Estimated by a model fitted to DFT

Compound & Functional & Remark & Result \\
\hline
tetragonal TiH$_{2}$ (101) on monoclinic TaTe$_{2}$ (20-1) & ML-estimated r2SCAN+rVV10 & - & work of interfacial separation 0.7 J/m2 \\
rhombohedral NiS (11-20) on zircon-type NbBO$_{4}$ (100) & ML-estimated r2SCAN+rVV10 & this method failed a lab check: work of separation & work of interfacial separation 1 J/m2 \\
fcc Ag (100) on hexagonal CaP (10-10) & ML-estimated r2SCAN+rVV10 & this method failed a lab check: work of separation & work of interfacial separation 1.6 J/m2 \\
cubic LaCd (110) on tetragonal SrHCl (001) & ML-estimated r2SCAN+rVV10 & this method failed a lab check: work of separation & work of interfacial separation 0.4 J/m2 \\
zinc-blende ZnTe (110) on hexagonal BN (0001) & ML-estimated r2SCAN+rVV10 & - & work of interfacial separation 0.2 J/m2 \\
hexagonal Ti (10-11) on cubic RuAl (110) & ML-estimated r2SCAN+rVV10 & - & work of interfacial separation 5 J/m2 \\
P21/c MoO2(010) on I4/mcm Nb5Si3(101) & ML-estimated r2SCAN+rVV10 & - & work of interfacial separation 2.5 J/m2 \\
hexagonal ScTe (10-10) on rhombohedral RbLuSe$_{2}$ (0001) & ML-estimated r2SCAN+rVV10 & this method failed a lab check: work of separation & work of interfacial separation 0.2 J/m2 \\
Ir (001) on MnP-structured PtSi (210) & ML-estimated r2SCAN+rVV10 & this method has passed no lab check, and failed one on pairs that react & work of separation (WoS) 3.9 J/m2 \\
cubic Au(100)/cubic Cs2PtCl6(111) & ML-estimated r2SCAN+rVV10 & this method failed a lab check: work of separation & work of interfacial separation 0.5 J/m2 \\
Fm-3m Ca(100) on Fd-3m HfW2(111) & ML-estimated r2SCAN+rVV10 & - & work of interfacial separation 2.4 J/m2 \\
Pm-3m ScPt3(110) on P6422 TaSi2(10-10) & ML-estimated r2SCAN+rVV10 & - & work of interfacial separation 5.1 J/m2 \\
cubic TaIr$_{3}$ (100) on hexagonal TaS$_{2}$ (0001) & ML-estimated r2SCAN+rVV10 & - & work of interfacial separation 2.8 J/m2 \\
cubic HfN (100) on orthorhombic Ba$_{2}$ZnAs$_{2}$ (110) & ML-estimated r2SCAN+rVV10 & this method failed a lab check: work of separation & work of interfacial separation 0.7 J/m2 \\
hexagonal Sr (0001) on cubic Ir$_{3}$Ge$_{7}$ (110) & ML-estimated r2SCAN+rVV10 & - & work of interfacial separation 2.2 J/m2 \\
fluorite-type NiSi$_{2}$ (110) on B2 TiTc (111) & ML-estimated r2SCAN+rVV10 & - & work of interfacial separation 4.5 J/m2 \\